At the ML-r²SCAN+rVV10 with HSE06 band edges level, 1T-TaS2/ML α-In2Se3 (tetrahedral In down) (remark: this method failed a lab check) shows a Schottky barrier height for electrons of 1.1 eV.
At the ML-r²SCAN+U level, rhombohedral Fe8K2O13 (R-3m, rhombohedral) shows an estimated band gap of 1.9 eV.
At the ML-HSE06 level, a (0 0 1)-oriented surface of ν-SmBO3 (from the bulk band edges) (remark: 4f levels left out) shows a VBM depth below vacuum of 7.2 eV.
According to ML-r2SCAN, CaPt7Cu24 (R-3m) has a bulk modulus K of 167 GPa.
According to ML-HSE06, LiLuB4C4 (C2/m) has an estimated band gap of 0.6 eV.
At the ML-r2SCAN level, monoclinic RbAlBAs2O9H (Cm, monoclinic) shows an electron effective mass m* of 0.5 mₑ.
At the ML-r2SCAN level, tetragonal Bi2Rh (I-42d, tetragonal) shows an electrical resistivity at 300 K of 76 uOhm cm.
According to ML-r²SCAN+rVV10, two-layer BaBiS2F (remark: this method failed a lab check) has a separation energy per unit area of 0.35 J m-2.
According to ML-r2SCAN, a-Al2O3 with a Hf3W metal gate (remark: a learned potential made the glass; this method failed a lab check) has a Φm,eff of 3.6 eV.
According to ML-r²SCAN+rVV10, triclinic P8H11N5S3 (P-1, triclinic) has a hole effective mass of 5 mₑ.
At the ML-r²SCAN+rVV10, quasi-harmonic to first order level, monoclinic Cu2K3CsAs2 (Pm, monoclinic) shows an average linear CTE at room temperature (r2SCAN) of 24 ×10⁻⁶ K⁻¹.
At the ML-PBEsol level, a (1 1 2)-oriented surface of orthorhombic PdNb3 (Cmmm, orthorhombic) shows a surface energy γ of 2.4 J m-2.